hexagonal Lu$_5$Au$_3$C(0001) surface (space group P6$_3$/mcm) was studied in ML-r²SCAN, where its specific surface energy equals 1.22 J m⁻².